Surrogate-model predictions (not calculations).

Formula  Symmetry  Case  Functional  Remark  Result
HfZrIr  Pnma  -  ML-r2SCAN  -  shear modulus 47.4 GPa
LaLuSi2Mo4  P4/mmm  -  ML-r2SCAN  -  resistivity at 300 K 51 μΩ cm
amorphous Al48Ni31La21 oxide  -  -  ML-r2SCAN+rVV10  a learned potential made the glass  density 4.60 g/cm³
Rb2NaNpF6  P-1  calculated at 300 K  ML-r2SCAN  -  isotopically pure lattice thermal conductivity 0.92 W/(m K)